# Approximate values from a learned model for possibly hypothetical materials (not first-principles results)

Calculations on monoclinic ClSiO4 in C2/m, No. 12 with ML-r2SCAN yield a density-of-states mass of conduction electrons of 5.3 m_e.
Calculations on trigonal ZnSbPO6 in P-31c, No. 163 with ML-r2SCAN yield a density-of-states mass of conduction electrons of 0.34 m_e.
With ML-r2SCAN, we obtain for SrLa2Sc2O7 in I4/mmm a density-of-states mass of conduction electrons of 1.18 m_e.
Calculations on tetragonal RbAtI4 in I4/mcm, No. 140 with ML-r2SCAN+rVV10 yield a density-of-states mass of conduction electrons of 1.78 m_e.
With ML-r2SCAN, we obtain for monoclinic K3CsSb2O5 in Cm, No. 8 a density-of-states mass of conduction electrons of 3.5 m_e.
Calculations on rhombohedral RhSn2TiLi4O9 in R3, No. 146 with ML-r2SCAN yield a density-of-states mass of conduction electrons of 3.8 m_e.
Calculations on monoclinic FeNb2CeCsO10 in P21/c, No. 14 with ML-r2SCAN+U yield a density-of-states mass of conduction electrons of 11.3 m_e.
With ML-r2SCAN+U, we obtain for V4CdCu2SeO16 in C2 a density-of-states mass of conduction electrons of 11.1 m_e.
With ML-r2SCAN, we obtain for PbCuF4 in I4/mcm a density-of-states mass of conduction electrons of 9.8 m_e.
Calculations on monoclinic Th6Sr7O19 in C2/m, No. 12 with ML-HSE06 yield a density-of-states mass of conduction electrons of 0.64 m_e.
With ML-r2SCAN+U, we obtain for monoclinic FePtKOF6 in C2/m, No. 12 a density-of-states mass of conduction electrons of 18.8 m_e.
Calculations on hexagonal ReK2H9 in P-62m, No. 189 with ML-r2SCAN yield a density-of-states mass of conduction electrons of 7.4 m_e.
Calculations on tetragonal Hf6Ba2BCl17 in I4/m, No. 87 with ML-r2SCAN+rVV10 yield a density-of-states mass of conduction electrons of 6.3 m_e.
Calculations on monoclinic Sr3TeO6 in P21/c, No. 14 with ML-r2SCAN yield a density-of-states mass of conduction electrons of 0.51 m_e.
Calculations on monoclinic Ag2RuN3S5Cl3 in P21/m, No. 11 with ML-r2SCAN yield a density-of-states mass of conduction electrons of 4.5 m_e.
Calculations on Cs2Lu2PdO6 in C2/m with ML-r2SCAN yield a density-of-states mass of conduction electrons of 6.4 m_e.
With ML-r2SCAN, we obtain for monoclinic WCdMg2O6 in P21, No. 4 a density-of-states mass of conduction electrons of 3.1 m_e.
With ML-r2SCAN+U, we obtain for rhombohedral OsMgF6 in R-3, No. 148 a density-of-states mass of conduction electrons of 21.2 m_e.
With ML-r2SCAN, we obtain for orthorhombic Bi4Gd2O9 in Ibam, No. 72 a density-of-states mass of conduction electrons of 1.02 m_e.
Calculations on monoclinic AcRbCO3 in C2/m, No. 12 with ML-r2SCAN yield a density-of-states mass of conduction electrons of 1.74 m_e.
Calculations on orthorhombic Li5PS4Br2 in Amm2, No. 38 with ML-r2SCAN+rVV10 yield a density-of-states mass of conduction electrons of 1.06 m_e.
With ML-r2SCAN+rVV10, we obtain for triclinic C22H22Zr4NiO4 in P-1, No. 2 a density-of-states mass of conduction electrons of 7.9 m_e.
Calculations on trigonal MnBiIO6 in P312, No. 149 with ML-r2SCAN yield a density-of-states mass of conduction electrons of 1.08 m_e.
With ML-r2SCAN+U, we obtain for monoclinic Ti3Si2O9 in C2/c, No. 15 a density-of-states mass of conduction electrons of 6.5 m_e.
Calculations on orthorhombic LiNa2RbF4 in Cmcm, No. 63 with ML-r2SCAN yield a density-of-states mass of conduction electrons of 0.55 m_e.
Calculations on Mn2SnBr6 in P-31m with ML-r2SCAN+U+rVV10 yield a density-of-states mass of conduction electrons of 3.4 m_e.
With ML-r2SCAN, we obtain for tetragonal Pa2BaRb2O7 in I4/mmm, No. 139 a density-of-states mass of conduction electrons of 22.2 m_e.
With ML-r2SCAN+rVV10, we obtain for S4HF3Gd2O in P21/c a density-of-states mass of conduction electrons of 4.8 m_e.
With ML-r2SCAN+rVV10, we obtain for monoclinic Si12H13BrO2 in C2, No. 5 a density-of-states mass of conduction electrons of 2.65 m_e.
Calculations on rhombohedral Lu4Sr3O9 in R32, No. 155 with ML-r2SCAN yield a density-of-states mass of conduction electrons of 0.48 m_e.
Calculations on triclinic CuH8Si10O4F6 in P-1, No. 2 with ML-r2SCAN+rVV10 yield a density-of-states mass of conduction electrons of 6.3 m_e.
With ML-r2SCAN, we obtain for TbRhO3 in Pnma a density-of-states mass of conduction electrons of 5.1 m_e.